## Mn2PbF6 (space group Pnma)
ML-r²SCAN+U results
shear modulus: 23.7 GPa

## (001)-oriented In7Ca3NaSi10 surface (space group I4/mmm)
ML-DFT-r2SCAN results
surface energy σ: 0.56 J/m2

## Sb (antimony) (space group R-3m), dilute-limit Bi incorporation
ML-r²SCAN+rVV10 results
solution energy referenced to the solute's elemental chemical potential: 0.19 eV

## Al6MgSiAs8 (space group P-42m)
ML-DFT-r2SCAN results
estimated band gap Eg: 1.42 eV

## IrFeV2 (space group P6/mmm)
ML-DFT-r2SCAN results
formation energy from the elements: -0.31 eV/atom

## Ta3DyS6 (space group P6322)
ML-r²SCAN and r²SCAN+rVV10 results
static εr: 13.8

## KSb (space group P21/c), oxygen on the antimony site (O_Sb)
ML-r²SCAN+rVV10 with HSE06 band edges results
remark: further charges may be stable
(+/0) level relative to the valence band maximum: 0.37 eV

## Pt2Y3Si3 (space group Cmcm)
ML-DFT-r2SCAN results
formation energy from the elements: -1.18 eV/atom

## HfLaF7 (space group P21/c)
ML-DFT-r2SCAN results
compression modulus: 50.2 GPa

## Cr2Cu2AgP4Se13 (space group P-1)
ML-r²SCAN+D4 results
formation energy from the elements: -0.31 eV/atom

## glassy Se66As19Ge8Ga7
an ML model of a learned potential results
density ρ: 4.23 g cm⁻³

## rubidium niobate–SrZr0.75Ti0.25O3 heterointerface, pseudomorphic on PbSnO3(001)
an ML model of a dielectric-dependent hybrid with spin–orbit coupling results
remark: this method failed a lab check
electron barrier from the first layer into the second layer: 1.44 eV